Output of a DFT surrogate for possibly hypothetical materials.

Calculations on a (10-10) slab of RbAs4O6At in No. 191 (from the bulk band edges) with ML-HSE06 yield an ionization energy of 5.59 eV.
Calculations on a (10-11) slab of Co3Ca2O8 in No. 166 (from the bulk band edges) with ML-HSE06 yield an ionization energy of 6.14 eV.
With ML-HSE06, we obtain for a (010) slab of K(OH)2·H2O in No. 26 (from the bulk band edges) an ionization energy of 6.09 eV.
With ML-HSE06, we obtain for a (410) slab of AlBa2SbS5 in No. 62 (from the bulk band edges) an ionization energy of 5.59 eV.
Calculations on the (010) surface of KNa2AlO3 in Pnma (from the bulk band edges) with ML-r2SCAN yield an ionization energy of 3.54 eV.
With ML-r2SCAN, we obtain for a (100) slab of TlCrS3 in No. 62 (from the bulk band edges) an ionization energy of 5.49 eV.
With ML-HSE06, we obtain for a (010) slab of Rb2Te2 in No. 55 (from the bulk band edges) an ionization energy of 3.14 eV.
With ML-r2SCAN+U, we obtain for a (01-13) slab of Mg3V2O9H2 in No. 164 (from the bulk band edges) an ionization energy of 7.81 eV.
Calculations on a (100) slab of Be2Ge2As3P in No. 5 (from the bulk band edges) with ML-HSE06 yield an ionization energy of 5.54 eV.
Calculations on a (001) slab of Mg3RbTe2As2 in No. 14 (from the bulk band edges) with ML-r2SCAN yield an ionization energy of 2.78 eV.
With ML-HSE06, we obtain for a (100) slab of Bi2CaO4 in No. 12 (from the bulk band edges) an ionization energy of 5.15 eV.
Calculations on a (011) slab of CdBiNaO4 in No. 74 (from the bulk band edges) with ML-r2SCAN yield an ionization energy of 5.48 eV.
With ML-HSE06, we obtain for a (010) slab of beta-Ni2P2O7 (from the bulk band edges) an ionization energy of 7.99 eV.
Calculations on a (001) slab of CaSrN2 in No. 12 (from the bulk band edges) with ML-r2SCAN yield an ionization energy of 2.09 eV.
Calculations on a (011) slab of KNa5C6O12 in No. 2 (from the bulk band edges) with ML-r2SCAN yield an ionization energy of 5.75 eV.
With ML-HSE06, we obtain for the (010) surface of Ca6Co(CN2)2N3 in P21212 (from the bulk band edges) an ionization energy of 3.32 eV.
With ML-HSE06, we obtain for a (110) slab of Sn2Mg2Lu2Y2TeO14 in No. 2 (from the bulk band edges) an ionization energy of 6.01 eV.
Calculations on a (110) slab of TaFeO4 in No. 20 (from the bulk band edges) with ML-HSE06 yield an ionization energy of 8.38 eV.
Calculations on a (111) slab of alpha-GdB3O6 (from the bulk band edges) with ML-HSE06 yield an ionization energy of 8.16 eV.
With ML-HSE06, we obtain for a (10-14) slab of Ra3Sb2O8 in No. 166 (from the bulk band edges) an ionization energy of 7.04 eV.
Calculations on a (210) slab of HoYI6 in No. 215 (from the bulk band edges) with ML-HSE06 (remark: 4f levels left out) yield an ionization energy of 7.23 eV.
With ML-r2SCAN+rVV10, we obtain for the (011) surface of La3SbS6 in P21 (from the bulk band edges) an ionization energy of 5.26 eV.
With ML-r2SCAN+U, we obtain for the (001) surface of Ag2Cu3(V2O7)2 in P-1 (from the bulk band edges) an ionization energy of 6.41 eV.
With ML-r2SCAN, we obtain for a (100) slab of MoBi2Li2O7 in No. 64 (from the bulk band edges) an ionization energy of 6.70 eV.
Calculations on the (112) surface of VCl4 in I41/amd (from the bulk band edges) with ML-r2SCAN+rVV10 yield an ionization energy of 7.21 eV.
With ML-r2SCAN, we obtain for a (010) slab of VTiTbN4 in No. 19 (from the bulk band edges) (remark: 4f levels left out) an ionization energy of 5.62 eV.
Calculations on the (100) surface of SiSe2 in Pmmn (from the bulk band edges) with ML-r2SCAN+rVV10 yield an ionization energy of 5.70 eV.
With ML-HSE06, we obtain for the (011) surface of PbYCuSe2S in Cmcm (from the bulk band edges) an ionization energy of 5.80 eV.
Calculations on a (130) slab of Hg2MgSe2S in No. 36 (from the bulk band edges) with ML-HSE06 yield an ionization energy of 6.27 eV.
Calculations on a (40-3) slab of Dy2O3 in No. 12 (from the bulk band edges) with ML-r2SCAN (remark: 4f levels left out) yield an ionization energy of 6.20 eV.
Calculations on a (011) slab of IrZn2S4 in No. 62 (from the bulk band edges) with ML-r2SCAN yield an ionization energy of 5.69 eV.
Calculations on the (10-14) surface of RaMn(SO4)2 in R-3 (from the bulk band edges) with ML-HSE06 yield an ionization energy of 7.61 eV.